Properties predicted by machine learning for materials that may not exist (not calculations).

ML-r²SCAN shifted to the HSE06 gap run on RbNaSO3 in P-3m1 finished: refractive index at 589 nm = 1.6
ML-r²SCAN shifted to the HSE06 gap run on Y3CuSnSe7 in P63 finished: refractive index at 589 nm = 3.2
ML-r²SCAN+rVV10 shifted to the HSE06 gap run on C3H16Cd2N2O14S3 in P-1 finished: refractive index at 589 nm = 1.6
ML-r²SCAN shifted to the HSE06 gap + spin-orbit coupling run on Ba4H12C8Cl2O5 in P-1, no. 2 finished: refractive index at 589 nm = 1.7
ML-r²SCAN+U shifted to the HSE06 gap run on MnTi3Nb2(PO4)6 in R3, no. 146 finished: refractive index at 589 nm = 1.8
ML-r²SCAN shifted to the HSE06 gap run on RaYb2Si3O10 in P21/m finished: refractive index at 589 nm = 1.6
ML-r²SCAN+rVV10 shifted to the HSE06 gap run on Sr9In6Hg2As16 in C2/m, no. 12 finished: refractive index at 589 nm = 4.0
ML-r²SCAN+rVV10 shifted to the HSE06 gap run on Ca2GeSe4 in P21, no. 4 finished: refractive index at 589 nm = 2.7
ML-r²SCAN+rVV10 shifted to the HSE06 gap run on Ca2SBr2 in Pnma finished: refractive index at 589 nm = 2.0
ML-r²SCAN+rVV10 shifted to the HSE06 gap run on Cs2Na2CdSb2 in R-3m, no. 166 finished: refractive index at 589 nm = 3.3
ML-r²SCAN+rVV10 shifted to the HSE06 gap run on C20H34N2TmO10 in P-1, no. 2 finished: refractive index at 589 nm = 1.6
ML-r²SCAN shifted to the HSE06 gap run on Na3AgPt2Se6 in C2/m, no. 12 finished: refractive index at 589 nm = 3.9
ML-r²SCAN+rVV10 shifted to the HSE06 gap run on C6H16Br2GeP2 in C2/c, no. 15 finished: refractive index at 589 nm = 1.9
ML-r²SCAN+U+rVV10 shifted to the HSE06 gap run on KCuScCl6 in C2 finished: refractive index at 589 nm = 1.8
ML-r²SCAN shifted to the HSE06 gap run on CeTh2N4 in Pbam, no. 55 finished: refractive index at 589 nm = 3.0
ML-r²SCAN shifted to the HSE06 gap run on NaPCl2F4 in P42/m finished: refractive index at 589 nm = 1.5
ML-r²SCAN+U+rVV10 shifted to the HSE06 gap run on Mg2CrI6 in R-3, no. 148 finished: refractive index at 589 nm = 2.2
ML-r²SCAN shifted to the HSE06 gap run on Ba2Zn(BO3)F3 in R3m, no. 160 finished: refractive index at 589 nm = 1.7
ML-r²SCAN+rVV10 shifted to the HSE06 gap run on C6H16O2GeP2 in C2/c, no. 15 finished: refractive index at 589 nm = 1.7
ML-r²SCAN+U shifted to the HSE06 gap run on TlZn2IrF8 in R-3, no. 148 finished: refractive index at 589 nm = 1.7
ML-r²SCAN shifted to the HSE06 gap run on Ca2Ag3UO6 in C2/m finished: refractive index at 589 nm = 2.2
ML-r²SCAN+rVV10 shifted to the HSE06 gap run on Tl5LaI8 in Cmc21, no. 36 finished: refractive index at 589 nm = 2.4
ML-r²SCAN+U shifted to the HSE06 gap run on ZnPt2O2(SeO4) in C2/c, no. 15 finished: refractive index at 589 nm = 3.2
ML-r²SCAN shifted to the HSE06 gap run on RbLuTa2O7 in P21/c finished: refractive index at 589 nm = 2.0